{"formula": "Ag3Cs6Ni4Pd4Sm3", "sg": "I-43d, No. 220", "xc": "ML-r²SCAN and r²SCAN+rVV10", "reflectivity below the band gap": 0.273}
{"formula": "BaP2Se2W2", "sg": "Pmm2, No. 25", "xc": "ML-r²SCAN+rVV10 and HSE06", "reflectivity below the band gap": 0.288}
{"formula": "CuOSe", "sg": "Pnma, No. 62", "xc": "ML-DFT (r2SCAN)", "reflectivity below the band gap": 0.294}
{"formula": "Ba2Y2VAg2S7", "sg": "C2/m", "xc": "ML-DFT (r2SCAN)", "reflectivity below the band gap": 0.185}
{"formula": "Ba2O6RhTa", "sg": "Fm-3m, No. 225", "xc": "ML-hybrid DFT (HSE06)", "reflectivity below the band gap": 0.156}
{"formula": "Al5Ca3La3Se15", "sg": "P6_3mc, No. 186", "xc": "ML-DFT (r2SCAN)", "reflectivity below the band gap": 0.170}
{"formula": "CuCrF6", "sg": "P-1", "xc": "ML-hybrid DFT (HSE06)", "reflectivity below the band gap": 0.079}
{"formula": "O7Sc2Sn2", "sg": "Fd-3m, No. 227", "xc": "ML-DFT (r2SCAN)", "reflectivity below the band gap": 0.123}